Estimates from a network trained on simulations for known or invented materials:

Lu2InGa3O9 (P63cm) (temperature: 300) was studied in ML-r²SCAN, where its r2SCAN-BTE orientationally averaged lattice thermal conductivity at room temperature in the isotopically pure limit equals 12.4 W m⁻¹ K⁻¹. calcium manganese oxide (Ca4Mn2O7) (No. 64) (temperature: 300 K) was studied in ML-r2SCAN+U, where its κ_lat without phonon-isotope scattering equals 2.97 W m⁻¹ K⁻¹. lithium thallium uranium sulfide (Li2Tl2US4) (No. 12) (temperature: 300) was studied in ML-r²SCAN, where its r2SCAN-BTE orientationally averaged lattice thermal conductivity at room temperature in the isotopically pure limit equals 0.88 W m⁻¹ K⁻¹. Within ML-r²SCAN, Na2Al2O5 (P-3m1) (at 300 K) is found to have a κ_lat without phonon-isotope scattering of 8.8 W m⁻¹ K⁻¹. Within ML-r²SCAN, bismuth sulfide (Bi2S3) (No. 164) (temperature: 300 K) is found to have a κ_lat without phonon-isotope scattering of 2.48 W m⁻¹ K⁻¹. SrSO3 (No. 11) (temperature: 300 K) was studied in ML-r²SCAN, where its κ_lat without phonon-isotope scattering equals 2.65 W m⁻¹ K⁻¹. BeB2N2 (No. 166) (temperature: 300 K) was studied in ML-r2SCAN+rVV10, where its κ_lat without phonon-isotope scattering equals 120 W m⁻¹ K⁻¹. Within ML-r2SCAN+rVV10, Na2Li2Y4Mg3In4Te17 (No. 12) (temperature: 300 K) is found to have a κ_lat without phonon-isotope scattering of 0.81 W m⁻¹ K⁻¹. Within ML-r²SCAN, Sr2Mg6CdGa2O12 (No. 14) (temperature: 300 K) is found to have a κ_lat without phonon-isotope scattering of 3.22 W m⁻¹ K⁻¹. K2Er2HfV6S17 (No. 12) was studied in ML-r²SCAN, where its r2SCAN-BTE orientationally averaged lattice thermal conductivity at room temperature in the isotopically pure limit equals 1.24 W m⁻¹ K⁻¹. Within ML-r²SCAN, aluminum chromium iron oxide (AlCrFeO6) (No. 102) (temperature: 300 K) is found to have a κ_lat without phonon-isotope scattering of 8.8 W m⁻¹ K⁻¹. calcium indium oxide (CaIn2O4) (No. 62) was studied in ML-r²SCAN, where its r2SCAN-BTE orientationally averaged lattice thermal conductivity at room temperature in the isotopically pure limit equals 4.1 W m⁻¹ K⁻¹. Within ML-r²SCAN, rubidium tungsten nitride (Rb3W2N5) (No. 80) is found to have a r2SCAN-BTE orientationally averaged lattice thermal conductivity at room temperature in the isotopically pure limit of 1.24 W m⁻¹ K⁻¹. beryllium oxide (BeO) (No. 19) was studied in ML-r²SCAN, where its r2SCAN-BTE orientationally averaged lattice thermal conductivity at room temperature in the isotopically pure limit equals 119 W m⁻¹ K⁻¹. Within ML-r²SCAN, RaMnPoH2O7 (P312) (temperature: 300) is found to have a r2SCAN-BTE orientationally averaged lattice thermal conductivity at room temperature in the isotopically pure limit of 3.5 W m⁻¹ K⁻¹. Within ML-r2SCAN+rVV10, cesium tin telluride (Cs2SnTe4) (No. 62) (temperature: 300) is found to have a r2SCAN-BTE orientationally averaged lattice thermal conductivity at room temperature in the isotopically pure limit of 0.36 W m⁻¹ K⁻¹.